Surrogate-model predictions

formula, symmetry, case, theory, remark, result
zinc-blende GaP, -, Zn at a Ga site next to Zn in place of one Ga atom, ML-HSE06, -, binding energy at E_F = the valence band's top 0.04 eV
diamond (C), -, Sc on C's site next to interstitial Ni, estimated HSE06, shallow levels aren't counted, transition level above valence band (0/-1) 3.56 eV
4H-SiC, -, single Ag atom replacing C paired with an extra C atom between lattice sites at nearest-neighbour distance, ML-predicted HSE06, shallow levels aren't counted, +3/+2 thermodynamic level (from VBM) 0.14 eV
α-Al2O3, -, single Be atom replacing Al paired with C occupying one O site at nearest-neighbour distance, surrogate HSE06, shallow levels aren't counted, ε(+5/+3) − E_V 1.4 eV
TiO2, -, "Ga_O–V_O complex in the -1 charge state, rutile", surrogate r2SCAN, -, rate-limiting migration barrier 2.27 eV
quartz-type GeO2, -, Na_Ge-P_Ge complex, ML-HSE06, -, pair binding energy for a Fermi level at the conduction band's bottom 2.14 eV
beta-Ga2O3, C2/m, first-neighbour pair formed by the V_Ga defect and the Ga vacancy, surrogate HSE06, -, binding energy (Fermi level at the conduction band's bottom) -1.83 eV
monoclinic HfO2, -, W-on-Hf substitution paired with one Fe atom in place of a host Hf atom at nearest-neighbour distance, surrogate HSE06, -, binding energy of the pair in charge state -1 0.64 eV
zinc-blende SiGe, -, "C_Si-Se_Ge complex, an ordered alloy", surrogate HSE06, shallow levels aren't counted, transition level above valence band (+1/0) 0.52 eV
h-BN, -, first-neighbour pair formed by the Cu_B substitutional defect and a vacancy left by a missing N atom, estimated HSE06, -, binding energy of the 0 complex 4.66 eV
wurtzite GaN, -, O on the N site paired with Ti on the Ga site, ML-HSE06, shallow levels aren't counted, +2/+1 level relative to the VBM 2.03 eV
InGaZnO4, P2/m, "first-neighbour pair formed by In at an interstitial site and Nb at a site normally held by In, an ordered alloy", ML-estimated HSE06, shallow levels aren't counted, E(+5/+3) − E_VBM 1.97 eV
"hafnon, HfSiO4", -, one Ga atom in place of a host Hf atom immediately neighbouring the La-on-Si substitution, surrogate HSE06, shallow levels aren't counted, thermodynamic +1/0 level above the valence band 0.68 eV
rutile SnO2, -, first-neighbour pair formed by Cd occupying one Sn site and a single S atom replacing O, ML-predicted HSE06, -, binding energy (positive if they attract) (Cd_Sn(-2) + S_O(+2) → Cd_Sn–S_O(0)) 2.42 eV
rhombohedral LiTaO3, -, Ge atom at an interstitial site carrying total charge +4, estimated r2SCAN, -, migration enthalpy 2.57 eV
wurtzite ZnO, -, Cu on the Zn sublattice and the Ca_Zn substitutional defect side by side, ML-predicted HSE06, -, binding energy (Fermi level at the conduction band's bottom) 0.08 eV
bixbyite In2O3, -, C on the O sublattice directly beside Ca occupying one In site, ML-HSE06, shallow levels aren't counted, ε(+5/+3) − E_V 2.01 eV
HfZrO4, Pc, "As_Hf substitution paired with Y substituting for Hf, an ordered alloy", surrogate HSE06, shallow levels aren't counted, E(+1/0) − E_VBM 0.59 eV
rhombohedral LaAlO3, -, 1NN complex of a single In atom replacing La with the As_O substitutional defect, ML-estimated HSE06, -, energy released by the reaction As_O(+7) + In_La(0) → As_O–In_La(+7) 0.87 eV
CuAu-I ordered InGaAs2, P-4m2, "one Ti atom in place of a host Ga atom and Re at a site normally held by In side by side, an ordered alloy", surrogate HSE06, shallow levels aren't counted, +2/+1 level below the conduction band minimum 0.36 eV
InP, F-43m, "Ga(P) diffusing via V(P), q = +3, zinc-blende", estimated r2SCAN, -, rate-limiting migration barrier 2.09 eV
diamond cubic Si, Fd-3m, first-neighbour pair formed by one N atom in an interstitial position and the In-on-Si substitution, ML-predicted HSE06, -, charge-conserving binding energy for In_Si(-1) + N_i(0) → In_Si–N_i(-1) 0.47 eV
zinc-blende ZnSe, -, Br interstitial carrying total charge +1, estimated r2SCAN, -, migration barrier 0.68 eV
β-Si3N4, P63/m, "C_i interstitial paired with an extra, interstitial Na atom", surrogate HSE06, -, complex binding energy for total charge +2 -0.3 eV
rock-salt MgO, -, complex of a missing Mg atom and a Co interstitial, ML-HSE06, -, binding energy of the +1 complex 3.89 eV
monoclinic ZrO2, P21/c, 1NN complex of substitutional Nb on the Zr site with As substituting for O, surrogate HSE06, -, pair binding energy (As_O(-1) + Nb_Zr(0) → As_O–Nb_Zr(-1)) 0.47 eV
alpha-quartz silica, P3_221, pair made of a sodium interstitial defect and a vanadium interstitial defect, ML-predicted HSE06, shallow levels aren't counted, transition level above valence band (+3/+2) 2.62 eV
2H-WSe2, -, 1NN complex of one Mo atom in place of a host W atom with Se on the W sublattice, estimated HSE06, -, energy gain upon Mo_W(0) + Se_W(-1) → Mo_W–Se_W(-1) 0 eV
wurtzite AlN, P63mc, C_Al substitution next to calcium on the aluminum site, ML-estimated HSE06, -, stabilization energy of the pair in C_Al(0) + Ca_Al(-1) → C_Al–Ca_Al(-1) 0.86 eV
bulk 2H-MoS2, -, C substituting for Mo paired with a single Sn atom replacing Mo at nearest-neighbour distance, estimated HSE06, shallow levels aren't counted, depth of the -1/-2 level below the CBM 0.82 eV
Ge, Fd-3m, "antimony hopping via vacancies, diamond-cubic, on Ge's site, paired with a vacancy of Ge, charge +2", ML-predicted HSE06, -, hopping barrier for long-range diffusion 1.12 eV
cubic BAs, F-43m, Si on the As sublattice next to Ti occupying one B site, surrogate HSE06, -, binding energy (positive if they attract) (between neutral defects) 1.73 eV